ML estimates for known or invented materials (not calculations)

## K impurity in Ru at T = 550 K
ML-r2SCAN meta-GGA results
free energy change per solute atom on segregation from the bulk to grain boundaries: -1.74 eV

## Br in Pd at 700 K
ML-r2SCAN meta-GGA results
free energy change per solute atom on segregation from the bulk to grain boundaries: -0.74 eV

## Nb impurity in W at T = 600 K
ML-r2SCAN meta-GGA results
free energy change per solute atom on segregation from the bulk to grain boundaries: -0.33 eV

## Ta in W at 450 K
ML-r2SCAN meta-GGA results
free energy change per solute atom on segregation from the bulk to grain boundaries: -0.25 eV

## Cr impurity in Co at T = 550 K
ML-r2SCAN meta-GGA results
free energy change per solute atom on segregation from the bulk to grain boundaries: -0.20 eV

## Pt impurity in W at T = 600 K
ML-r2SCAN meta-GGA results
free energy change per solute atom on segregation from the bulk to grain boundaries: -1.75 eV

## O in Al at 800 K
ML-r2SCAN meta-GGA results
free energy change per solute atom on segregation from the bulk to grain boundaries: -0.30 eV

## In impurity in Ru at T = 550 K
ML-r2SCAN meta-GGA results
free energy change per solute atom on segregation from the bulk to grain boundaries: -0.74 eV